ML-HSE predicts that PBrKrO<sub>2</sub>F<sub>8</sub> (space group P2/c) has a predicted min. direct gap (incl. SOC) of 3.87 eV.

ML-r2SCAN+rVV10 predicts that SnGa<sub>4</sub>Sb<sub>2</sub>S (space group I-42m) has a predicted min. direct gap (incl. SOC) of 0.21 eV.

ML-r2SCAN+rVV10 predicts that AlTlSe<sub>4</sub> (space group C2/c) has a predicted min. direct gap (incl. SOC) of 1.25 eV.

ML-r2SCAN+rVV10 gives Si2GeH9C3Br9 (space group Cm) a predicted min. direct gap (incl. SOC) of 2.77 eV.

ML-r2SCAN+rVV10 gives At<sub>2</sub>Cl (space group C2) a predicted min. direct gap (incl. SOC) of 0.97 eV.

ML-r²SCAN gives CeLi<sub>2</sub>P<sub>2</sub> (space group P-3m1) a predicted min. direct gap (incl. SOC) of 1.00 eV.

ML-r2SCAN+rVV10 predicts that Al<sub>2</sub>KCsS<sub>4</sub> (space group P1) has a predicted min. direct gap (incl. SOC) of 4.11 eV.

ML-r2SCAN+rVV10 predicts that CdTlAl<sub>3</sub>Nb<sub>3</sub>Cs<sub>2</sub>Cl<sub>29</sub> (space group C2/m) has a predicted min. direct gap (incl. SOC) of 2.19 eV.

ML-HSE predicts that La<sub>2</sub>OTe<sub>2</sub> (space group Ibam) has a predicted min. direct gap (incl. SOC) of 0.85 eV.

ML-r²SCAN predicts that Zr<sub>3</sub>SnRb<sub>2</sub>O<sub>8</sub> (space group R3m) has a predicted min. direct gap (incl. SOC) of 3.55 eV.

ML-HSE gives C<sub>18</sub>H<sub>20</sub>F<sub>6</sub>N<sub>2</sub>O<sub>2</sub>Pt (space group P-1) a predicted min. direct gap (incl. SOC) of 3.77 eV.

ML-r²SCAN predicts that BiScF6 (space group R-3) has a predicted min. direct gap (incl. SOC) of 4.91 eV.

ML-r²SCAN gives AgNbP2O6(P2O7) (space group P212121) a predicted min. direct gap (incl. SOC) of 1.83 eV.

ML-r2SCAN+rVV10 gives Dy<sub>2</sub>Nd<sub>4</sub>Rb<sub>3</sub>Cs<sub>3</sub>Se<sub>12</sub> (space group C2/m) (remark: 4f levels left out) a predicted min. direct gap (incl. SOC) of 2.21 eV.

ML-r2SCAN+rVV10 gives C<sub>5</sub>H<sub>9</sub>FO<sub>2</sub>PbS (space group P2<sub>1</sub>) a predicted min. direct gap (incl. SOC) of 3.48 eV.

ML-HSE predicts that AcHHfN<sub>2</sub> (space group P2<sub>1</sub>/m) has a predicted min. direct gap (incl. SOC) of 2.18 eV.

ML-GW (G0W0 from r2SCAN) predicts that Ca3GaGe3H12N11 (space group P21/c) has a predicted min. direct gap (incl. SOC) of 5.34 eV.

ML-HSE gives HfMgSe<sub>3</sub> (space group P-1) a predicted min. direct gap (incl. SOC) of 1.69 eV.

ML-HSE gives CsNaTe5 (space group Cm) a predicted min. direct gap (incl. SOC) of 0.82 eV.

ML-r2SCAN+rVV10 gives Cd<sub>2</sub>AsH<sub>4</sub>CN<sub>10</sub> (space group P-1) a predicted min. direct gap (incl. SOC) of 2.92 eV.

ML-r2SCAN+rVV10 predicts that Bi<sub>2</sub>K<sub>2</sub>CsBr<sub>9</sub> (space group P321) has a predicted min. direct gap (incl. SOC) of 2.01 eV.

ML-r²SCAN predicts that GaPt<sub>2</sub>Zr<sub>2</sub>Sb (space group I-42d) has a predicted min. direct gap (incl. SOC) of 1.09 eV.

ML-HSE predicts that BiGa<sub>2</sub>O<sub>6</sub>Y (space group C2/c) has a predicted min. direct gap (incl. SOC) of 3.89 eV.

ML-HSE gives Hg<sub>2</sub>As<sub>2</sub>Se<sub>6</sub> (space group C2/c) a predicted min. direct gap (incl. SOC) of 1.62 eV.